Estimates for ideal, clean interfaces

We ran ML-predicted r2SCAN+rVV10 on I41md NbAs(103) on Ibam V6Si5(010) and found that its work of separation per unit area is 2.77 J m-2.
We ran ML-predicted r2SCAN+rVV10 on P-3m1 PtSe2(0001) on R-3m TlSbTe2(0001) (remark: this method failed a lab check: work of separation) and found that its work of separation per unit area is 0.27 J m-2.